A fitted model's guesses for possibly hypothetical materials (not first-principles results)

triclinic O₄₈Si₂₃V (P1) was studied in ML-r2SCANh, where its ΔHf equals -3.0 eV atom⁻¹.
Within ML-r2SCAN, the (0001) surface of ScZnGa (P-6m2) is found to have a r2SCAN-calculated adsorption energy E_ads for NH₂ of -1.5 eV.
Within ML-r2SCAN, tetragonal Al-Zn-In-Ni compound Al₂Zn₃InNi₄₂ (P4/mmm) is found to have a predicted Eg of 0.0 eV.
Within ML-r2SCAN, triclinic FeNb₁₇O₁₁RbSe₄ (P1) is found to have a K0 of 103 GPa.
Within ML-r2SCAN+U, orthorhombic LiMnO₄P (Pnma) is found to have a shear modulus G of 48 GPa.
monoclinic Mg-Rh-La compound Mg₆RhLa₃ (P2₁/m) was studied in ML-r2SCAN, where its predicted Eg equals 0.0 eV.
Within ML-r2SCAN+rVV10, orthorhombic Sc₄PtSe₃ (scandium platinum selenide) (Cmmm) is found to have a predicted Eg of 0.0 eV.
Within ML-r2SCAN, hexagonal K-Ca-Zn compound KCaZn₄ (P6/mmm) is found to have a K0 of 31 GPa.